Estimated by a model fitted to DFT

{"compound": "m-ZrO2", "system": "complex of copper at a zirconium site and fluorine substituting for oxygen", "method": "estimated HSE06", "remark": "shallow levels aren't counted", "transition level for +2/+1 relative to the VBM [eV]": 0.24}